* NbY2C2 [C2/c, No. 15]: ML-r2SCAN meta-GGA plasma frequency ωp 2.53 eV
* OsCo3Ga12 [P6_3/mcm, No. 193]: ML-r2SCAN meta-GGA plasma frequency ωp 2.72 eV
* Nb3FeS10 [I-43m, No. 217]: ML-r2SCAN+rVV10 plasma frequency ωp 1.16 eV
* Al3Zr3RhBi2 [P-62m]: ML-r2SCAN meta-GGA plasma frequency ωp 2.35 eV
* Mo4NbN3 [C2/m, No. 12]: ML-r2SCAN, from the Fermi surface average plasma frequency 4.33 eV
* Ru4Cu5Al12MnTi [P1, No. 1]: ML-r2SCAN meta-GGA plasma frequency ωp 2.20 eV
* Sn2Au6Ba [P4/mmm, No. 123]: ML-r2SCAN meta-GGA plasma frequency ωp 4.81 eV
* Zn11IrCa [C2/m, No. 12]: ML-r2SCAN meta-GGA plasma frequency ωp 4.61 eV
* Pd10Ni3Fe2Mg2Hf3 [P-62m, No. 189]: ML-r2SCAN meta-GGA plasma frequency ωp 2.80 eV
* RhFe3Zr2 [P6_3/mmc, No. 194]: ML-r2SCAN meta-GGA plasma frequency ωp 2.61 eV
* Ba2Ge2C3 [C2/m, No. 12]: ML-r2SCAN meta-GGA plasma energy ħω_p (r2SCAN) 2.80 eV
* RhZrSr [P4/mmm, No. 123]: ML-r2SCAN meta-GGA plasma frequency ωp 3.10 eV